At the ML-r²SCAN+rVV10 with HSE06 band edges level, Al(001) on top of Li2O(110) shows an n-type barrier height of 2.6 eV.
At the ML-r²SCAN+rVV10 with HSE06 band edges level, Os(0001) on top of B2O3(01−11) shows an n-type barrier height of 3.7 eV.
According to ML-r²SCAN+rVV10 with HSE06 band edges, CoAl(110) on GaN(11−20) (wurtzite structure) has an n-type barrier height of 1.2 eV.
According to ML-r²SCAN+rVV10 with HSE06 band edges, Pb(001) on top of LaInO3(001) has an n-type barrier height of 1.5 eV.
At the ML-r²SCAN+rVV10 with HSE06 band edges level, Ta(110) on top of MgCO3(10−14) shows an n-type barrier height of 2.2 eV.
According to ML-r²SCAN+rVV10 with HSE06 band edges, Pd(111) on top of LaPO4(001) has an n-type barrier height of 4.0 eV.
According to ML-r²SCAN+rVV10 with HSE06 band edges, Cu(111) on top of polar orthorhombic hafnia-structured ZrO2(110) has an n-type barrier height of 2.2 eV.
According to ML-r²SCAN+rVV10 with HSE06 band edges, Ti(0001) on top of LiCl(001) has an n-type barrier height of 2.5 eV.
According to ML-r²SCAN+rVV10 with HSE06 band edges, Ir(111) on TeO2(100) (paratellurite structure) has an n-type barrier height of 2.2 eV.
At the ML-r²SCAN+rVV10 with HSE06 band edges level, Y(0001) on MgF2(100) (rutile structure) shows an n-type barrier height of 1.8 eV.
According to ML-r²SCAN+rVV10 with HSE06 band edges, Cu(001) on top of Ti-terminated CaTiO3(010) has an n-type barrier height of 0.4 eV.
At the ML-r²SCAN+rVV10 with HSE06 band edges level, Mo(110) on Si-ended La2SiO5(010) (X1 oxyorthosilicate structure) shows an n-type barrier height of 1.9 eV.
According to ML-r²SCAN+rVV10 with HSE06 band edges, Al(001) on top of Zr-terminated SrZrO3(010) has an n-type barrier height of 1.3 eV.
According to ML-r²SCAN+rVV10 with HSE06 band edges, Ti(0001) on top of SrHfO3(001) has an n-type barrier height of 0.9 eV.
At the ML-r²SCAN+rVV10 with HSE06 band edges level, Ru(0001) on top of HfGeO4(112) shows an n-type barrier height of 2.9 eV.
At the ML-r²SCAN+rVV10 with HSE06 band edges level, TiN(001) on Al2O3(01−12) (corundum structure) shows an n-type barrier height of 3.3 eV.
According to ML-r²SCAN+rVV10 with HSE06 band edges, Ca(001) on top of LaScO3(010) has an n-type barrier height of 1.5 eV.
According to ML-r²SCAN+rVV10 with HSE06 band edges, Ru(0001) on top of ThO2(110) has an n-type barrier height of 3.1 eV.
At the ML-r²SCAN+rVV10 with HSE06 band edges level, Re(0001) on top of Ta2O5(111) shows an n-type barrier height of 1.1 eV.
According to ML-r²SCAN+rVV10 with HSE06 band edges, Tl(0001) on top of Sr-terminated SrHfO3(101) has an n-type barrier height of 2.7 eV.
According to ML-r²SCAN+rVV10 with HSE06 band edges, Pt(001) on top of ZnWO4(010) has an n-type barrier height of 1.2 eV.
According to ML-r²SCAN+rVV10 with HSE06 band edges, Au(111) on BaO(001) (rock salt structure) has an n-type barrier height of 2.6 eV.
At the ML-r²SCAN+rVV10 with HSE06 band edges level, Ba(110) on top of Li3PO4(110) shows an n-type barrier height of 2.4 eV.
According to ML-r²SCAN+rVV10 with HSE06 band edges, Al3Sc(111) on top of CaMoO4(112) has an n-type barrier height of 0.5 eV.
At the ML-r²SCAN+rVV10 with HSE06 band edges level, Co(0001) on LiCl(110) (rock salt structure) shows an n-type barrier height of 3.7 eV.
At the ML-r²SCAN+rVV10 with HSE06 band edges level, CuPd(110) on top of LaOCl(001) shows an n-type barrier height of 2.0 eV.
According to ML-r²SCAN+rVV10 with HSE06 band edges, Nb(110) on K-ended KMgF3(001) (cubic perovskite structure) has an n-type barrier height of 3.1 eV.
According to ML-r²SCAN+rVV10 with HSE06 band edges, Ga(010) on top of NaTaO3(001) has an n-type barrier height of 0.0 eV.
At the ML-r²SCAN+rVV10 with HSE06 band edges level, CuZn(110) on CeO2(111) (fluorite structure) shows an n-type barrier height of 0.8 eV.
According to ML-r²SCAN+rVV10 with HSE06 band edges, Al(111) on Pb-ended PbTiO3(100) (tetragonal perovskite structure) has an n-type barrier height of 0.8 eV.
At the ML-r²SCAN+rVV10 with HSE06 band edges level, CuZn(110) on top of SrO-terminated SrTiO3(001) shows an n-type barrier height of 1.1 eV.
According to ML-r²SCAN+rVV10 with HSE06 band edges, Cu3Au(111) on top of NaTaO3(120) has an n-type barrier height of 0.2 eV.